Estimated by a model fitted to DFT

Task: estimate the estimated HSE06 result for the As–vacancy complex (As_Ga–V_Ga) in zinc-blende GaSb (remark: shallow levels aren't counted).
Answer: transition level ε(-2/-1) measured from the VBM 0.75 eV

Q: What does ML-estimated r2SCAN give for interstitial Hf (Hf_i) diffusion in SiC (space group P63mc) (4H, doubly positive)?
A: The migration barrier is 2.22 eV.

Task: estimate the ML-estimated r2SCAN result for interstitial O (O_i) diffusion in AlAs (space group F-43m) (zinc-blende, doubly negative).
Answer: migration barrier 2.15 eV

Task: estimate the estimated HSE06 result for the Y–C complex (Y_B–C_i) in h-BN (space group P63/mmc).
Answer: pairing energy (Y_B (q = 0) + C_i (q = 0) -> (Y_B-C_i) (q = 0), isolated defects minus complex) 1.32 eV

Task: estimate the surrogate HSE06 result for the Be–Si complex (Be_i–Si_i) in Si-I.
Answer: pairing energy (neutral defects, isolated defects minus complex) 2.11 eV

Task: estimate the surrogate HSE06 result for interstitial N (N_i) diffusion in ZnO (space group P63mc) (wurtzite, net charge 0).
Answer: migration barrier 1.8 eV

Q: What does ML-predicted HSE06 give for the Cu–Li complex (Cu_Hf–Li_Hf) in ordered Hf0.5Zr0.5O2 (space group Pc) (long-range-ordered alloy) (remark: shallow levels aren't counted)?
A: The transition level ε(-6/-5) measured from the VBM is 3.5 eV.

Task: estimate the ML-predicted HSE06 result for the La–Sn complex (La_Zr–Sn_Zr) in baddeleyite (ZrO2).
Answer: pairing energy (La_Zr (q = +1) + Sn_Zr (q = +1) -> (La_Zr-Sn_Zr) (q = +2), isolated defects minus complex) 0.36 eV